Estimated by a model fitted to DFT

- tetragonal ScPO4(110) with a hexagonal Mg(10-10) overlayer: estimated r2SCAN+rVV10 (remark: this method failed a lab check: work of separation) ideal work of separation (W_sep) 0.63 J m-2
- Pnma CoB(001) on Pbam Ru5Si3(100): estimated r2SCAN+rVV10 ideal work of separation (W_sep) 4.72 J m-2
- tetragonal ZrH2(101) with a rhombohedral perovskite LaCuO3(01-12) overlayer: estimated r2SCAN+rVV10 ideal work of separation (W_sep) 6.18 J m-2
- hexagonal WC(10-11) with a trigonal Ag2F(01-11) overlayer: estimated r2SCAN+rVV10 ideal work of separation (W_sep) 2.61 J m-2